Rough figures, taken from calculations and perturbed at random.

According to approximate r2SCAN+rVV10 with HSE06 band edges, the barrier height for electrons going from SiSe2 to BaWO4 for the BaWO4(001)/SiSe2(110) heterointerface equals about 2.0 eV.
The predicted barrier height for electrons going from YTaO4 to Ca2SiO4 for the Ca2SiO4(010)/YTaO4(001) heterointerface, using approximate r2SCAN+rVV10 with HSE06 band edges, is 1.50 eV.
In the case of P-4m2 InGaAs2(112) [zincblende (110)] on P-43m Cu3NbSe4(110), the barrier height for electrons going from Cu3NbSe4 to InGaAs2 from approximate r2SCAN+rVV10 with HSE06 band edges is about -1.38 eV.
Approximate r2SCAN+rVV10 with HSE06 band edges barrier height for electrons going from HfZrO4 to Ba2OTe for P4/nmm Ba2OTe(001) on P21 HfZrO4(001) [ferroelectric hafnia (100)]: about -0.7 eV.
Next is the RbO(011)/Mg2Ge(110) heterointerface, where approximate r2SCAN+rVV10 with HSE06 band edges puts the barrier height for electrons going from Mg2Ge to RbO at 2.5 eV.
The value we adopt for the approximate r2SCAN+rVV10 with HSE06 band edges barrier height for electrons going from KLaS2 to MgTiO3 of the MgTiO3(0001)/KLaS2(0001) heterointerface is about 0.9 eV.
If you need the barrier height for electrons going from Sr2TiO4 to SiO2 for the SiO2(110) (I-42d)/Sr2TiO4(110) heterointerface, approximate r2SCAN+rVV10 with HSE06 band edges gives about 2.18 eV.
The approximate r2SCAN+rVV10 with HSE06 band edges number for the barrier height for electrons going from SeO2 to As2Te3 of the As2Te3(100)/SeO2(100) heterointerface is about -0.43 eV.
The approximate r2SCAN+rVV10 with HSE06 band edges result for the barrier height for electrons going from AlSb to BaNiF6 of R-3m BaNiF6(11-20) on F-43m AlSb(100) is about -1.63 eV.
When the Ba2ZnBi2(010)/MgS(100) heterointerface is treated with approximate r2SCAN+rVV10 with HSE06 band edges, the barrier height for electrons going from MgS to Ba2ZnBi2 is about -1.1 eV.
As for P63mc InN(11-20) on P4/nmm SrHBr(001), the barrier height for electrons going from SrHBr to InN with approximate r2SCAN+rVV10 with HSE06 band edges comes out at -3.0 eV.
The approximate r2SCAN+rVV10 with HSE06 band edges functional places the barrier height for electrons going from Sr2Nb2O7 to CdS for the cubic CdS(110)/Sr2Nb2O7(010) heterointerface at 0.78 eV.
Method: approximate r2SCAN+rVV10 with HSE06 band edges; property: barrier height for electrons going from Ag2BaS2 to PbS; structure: the PbS(100)/Ag2BaS2(10-11) heterointerface; value: -0.7 eV.
In approximate r2SCAN+rVV10 with HSE06 band edges, the barrier height for electrons going from Ta2O5 to TaVO5 associated with the TaVO5(100)/Ta2O5(100) heterointerface is -2.87 eV.
For the Si2N2O(100)/rhombohedral MoS2(0001) heterointerface, the approximate r2SCAN+rVV10 with HSE06 band edges barrier height for electrons going from MoS2 to Si2N2O is about 0.78 eV.
In the approximate r2SCAN+rVV10 with HSE06 band edges description of the CsO(010)/Sb2Te3(0001) heterointerface, the barrier height for electrons going from Sb2Te3 to CsO is 2.89 eV.
At the approximate r2SCAN+rVV10 with HSE06 band edges level, the barrier height for electrons going from HfS2 to Te for P3121 Te(10-10) on P-3m1 HfS2(0001) is -0.1 eV.
Our approximate r2SCAN+rVV10 with HSE06 band edges estimate of the barrier height for electrons going from HfO2 to In2Ge2O7 for C2/m In2Ge2O7(010) on P42/nmc HfO2(001) is -2.64 eV.
